Q: What does ML-r2SCAN give for ScOCl (#59)?
A: The r2SCAN electronic dielectric constant is 3.45.

Q: What does ML-HSE06 give for C6H6CuN2O4 (C2/c)?
A: The electronic part of the relative permittivity (ε$_{el}$) is 2.84.

Task: estimate the ML-PBE0 result for Sr$_{8}$Ti$_{2}$O$_{13}$ (#41).
Answer: electronic part of the relative permittivity (ε$_{el}$) 3.39

Task: estimate the ML-r2SCAN result for HfZr2S6 (C2/m).
Answer: r2SCAN electronic dielectric constant 7.64

Q: What does ML-HSE06 give for Ni$_{2}$ScSbO$_{6}$ (#146)?
A: The electronic part of the relative permittivity (ε$_{el}$) is 4.18.

Task: estimate the ML-r2SCAN result for Na$_{6}$PrFe$_{3}$BO$_{9}$ (#15).
Answer: r2SCAN electronic dielectric constant 3.54

Task: estimate the ML-r2SCANh result for Al$_{7}$CdCu$_{2}$SiTeS$_{13}$ (#59).
Answer: electronic part of the relative permittivity (ε$_{el}$) 5.63

Task: estimate the ML-HSE06 result for Tl$_{2}$LiScI$_{6}$ (#164).
Answer: electronic part of the relative permittivity (ε$_{el}$) 4.68

Task: estimate the ML-r2SCAN+U and HSE06 result for PaScSr2O6 (Imm2).
Answer: electronic part of the relative permittivity (ε$_{el}$) 3.77

Q: What does ML-HSE06 give for Gd$_{2}$IrO$_{6}$ (#13)?
A: The electronic part of the relative permittivity (ε$_{el}$) is 5.67.

Task: estimate the ML-r2SCAN and r2SCAN+rVV10 result for ordered In$_{0.5}$Ga$_{0.5}$S (#62).
Answer: electronic part of the relative permittivity (ε$_{el}$) 7.05

Q: What does ML-HSE06 give for PbAl(OH)2F3 (P-1)?
A: The electronic part of the relative permittivity (ε$_{el}$) is 2.76.

Task: estimate the ML-HSE06 result for Cs$_{2}$LiCr(CN)$_{6}$ (#225).
Answer: electronic part of the relative permittivity (ε$_{el}$) 2.52

Task: estimate the ML-r2SCAN+U and HSE06 result for RbMn(PO$_{4}$)$_{2}$ (#2).
Answer: electronic part of the relative permittivity (ε$_{el}$) 4.04

Q: What does ML-HSE06 give for Na$_{2}$Zn$_{5}$Ga$_{8}$Se$_{10}$S$_{8}$ (#2)?
A: The electronic part of the relative permittivity (ε$_{el}$) is 5.40.

Task: estimate the ML-HSE06 result for BeCo$_{3}$Al$_{8}$O$_{16}$ (#9).
Answer: electronic part of the relative permittivity (ε$_{el}$) 3.23

Task: estimate the ML-HSE06 result for Mg$_{2}$Nb$_{3}$O$_{8}$ (#12).
Answer: electronic part of the relative permittivity (ε$_{el}$) 5.34

Q: What does ML-r2SCAN give for Ti$_{9}$GeO$_{20}$ (#12)?
A: The electronic part of the relative permittivity (ε$_{el}$) is 6.40.

Q: What does ML-r2SCAN give for ReAlGe (#107)?
A: The r2SCAN electronic dielectric constant is 19.5.

Q: What does ML-r2SCAN give for MgBe$_{3}$Zn$_{2}$P$_{2}$Se$_{10}$ (#198)?
A: The r2SCAN electronic dielectric constant is 6.16.

Task: estimate the ML-r2SCAN result for Sr$_{3}$SbN (#147).
Answer: r2SCAN electronic dielectric constant 7.99

Q: What does ML-HSE06 give for Sr2SnGe3(PO4)6 (P-1)?
A: The electronic part of the relative permittivity (ε$_{el}$) is 2.76.

Task: estimate the ML-HSE06 result for Sr$_{5}$B$_{4}$O$_{10}$F$_{2}$ (#15).
Answer: electronic part of the relative permittivity (ε$_{el}$) 2.61

Task: estimate the ML-r2SCAN and r2SCAN+rVV10 result for CsGaO$_{2}$ (#122).
Answer: electronic part of the relative permittivity (ε$_{el}$) 3.28